Within ML-r2SCAN, the (132) facet of orthorhombic calcium palladium gold germanide Ca₃PdAu₆Ge₄ (space group Imm2, no. 44) is found to have a surface energy γ of 0.8 J/m². The (101) facet of tetragonal In₁₆ZnGe₇Te₃₂ (space group I4̄, no. 82) was studied in ML-r2SCAN, where its surface energy γ equals 0.2 J/m². Within ML-r2SCAN, the (110) facet of tetragonal intermetallic TiNb₅Rh₂ (space group P4̄m2, no. 115) is found to have a surface energy γ of 2.7 J/m². Within ML-r2SCAN, the (116) facet of tetragonal tantalum tin oxide Ta₇SnO (space group I4̄m2, no. 119) is found to have a surface energy γ of 2.2 J/m².